Surrogate-model predictions

Cr(100) (Im-3m) on V3Sb(110) (Pm-3n)
functional: ML-predicted r2SCAN+rVV10
work of separation: 4.2 J/m²

LiC(011) (Immm) on Cu3TaSe4(100) (P-43m)
functional: ML-predicted r2SCAN+rVV10
work of separation: 0.78 J/m²

ScGe(001) (Cmcm) on CaI2(0001) (P-3m1)
functional: ML-predicted r2SCAN+rVV10
remark: this method failed a lab check: work of separation
work of separation: 0.29 J/m²

Nb(110) (Im-3m) on Pd3Sn(100) (Pm-3m)
functional: ML-predicted r2SCAN+rVV10
work of separation: 4.77 J/m²

K3P(10-10) (P63/mmc) on Ca3Ti2O7(110) (Cmc21)
functional: ML-predicted r2SCAN+rVV10
work of separation: 0.9 J/m²

I4/mmm Pt2Si(101) on P42/mnm Ti2N(110)
functional: ML-predicted r2SCAN+rVV10
work of separation: 4.55 J/m²

TaAs(103) (I41md) on MnAs(10-10) (P63/mmc)
functional: ML-predicted r2SCAN+rVV10
work of separation: 1.28 J/m²

Imm2 Cu2GeTe3(101) on Im-3m K(111)
functional: ML-predicted r2SCAN+rVV10
work of separation: 1.03 J/m²